At the ML-r²SCAN level, hexagonal LaCs3Al2 (10-12) [P6/mmm] shows a surface energy of 0.21 J/m².

At the ML-HSE06 on a learned potential's paths level, bromine diffusing interstitially in monoclinic La3Si2O8Br [C2/c] (ion charge: -1, path: the easiest) shows a migration barrier of 0.18 eV.

According to ML-r²SCAN, a neutral N vacancy in Li2GeN2 [P-3m1] (N-rich) has a formation energy of 3.09 eV.

According to ML-HSE06, monoclinic FeIn3Ti2O10 [P2_1] has an electronic permittivity of 5.00.

According to ML-r²SCAN, monoclinic Rh4PdB2 [Cm] has a plasma frequency of 3.52 eV.

According to ML-r²SCAN, triclinic CaMoO3(TeO3) [P-1] has a mean electron effective mass of 4.1 electron masses.

At the ML-HSE06 level, cubic Cd7TiH16 [Fm-3m] shows a predicted band gap of 0.00 eV.

At the ML-HSE06 level, monoclinic Y2FeGaO6 [P2_1/c] shows an electronic permittivity of 4.47.